Learned estimates of DFT results for real and hypothetical materials.

With ML-r2SCAN, we obtain for Co4 P3 Zr2 (P-62m) an intrinsic resistivity at 300 K of 107 micro-ohm cm.

With ML-r2SCAN, we obtain for CoNi2B (I4/m) an intrinsic resistivity at 300 K of 19.5 micro-ohm cm.

With ML-r2SCAN, we obtain for Ho1 Pt1 Sb1 (P63/mmc) an intrinsic resistivity at 300 K of 49 micro-ohm cm.

Calculations on delta-FeAl3Si2 (Pbcn) with ML-r2SCAN yield an intrinsic resistivity at 300 K of 71 micro-ohm cm.

Calculations on Dy3Y2Al10Au5 (I4mm) with ML-r2SCAN yield an intrinsic resistivity at 300 K of 27.0 micro-ohm cm.

Calculations on C1 Mn2 Ti1 (P4/nmm) with ML-PBEsol yield an intrinsic resistivity at 300 K of 39.7 micro-ohm cm.

With ML-r2SCAN, we obtain for As1 Ga5 In1 (P4/mmm) an intrinsic resistivity at 300 K of 18.4 micro-ohm cm.

With ML-PBEsol, we obtain for Fe1 K1 Na2 Ni2 P3 (P4/nmm) an intrinsic resistivity at 300 K of 33.1 micro-ohm cm.

Calculations on TmSi3Pd2W5 (R-3) with ML-PBEsol yield an intrinsic resistivity at 300 K of 108 micro-ohm cm.

Calculations on K2LaY3In2Sb6 (R-3m) with ML-PBEsol + SOC yield an intrinsic resistivity at 300 K of 51 micro-ohm cm.

With ML-r2SCAN, we obtain for Pd2 Sc3 Si1 (P4/mmm) an intrinsic resistivity at 300 K of 27.7 micro-ohm cm.

Calculations on Co1 Zn3 (P63/mmc) with ML-r2SCAN yield an intrinsic resistivity at 300 K of 24.6 micro-ohm cm.

With ML-r2SCAN, we obtain for Hf1 N3 Sc2 (Immm) an intrinsic resistivity at 300 K of 10.6 micro-ohm cm.

With ML-r2SCAN, we obtain for Au3 Hf5 (P4/mmm) an intrinsic resistivity at 300 K of 34.2 micro-ohm cm.

With ML-r2SCAN, we obtain for Co1 Rh2 Zn1 (P4/mmm) an intrinsic resistivity at 300 K of 8.0 micro-ohm cm.

With ML-r2SCAN, we obtain for DyLaTe (P-3m1) an intrinsic resistivity at 300 K of 96 micro-ohm cm.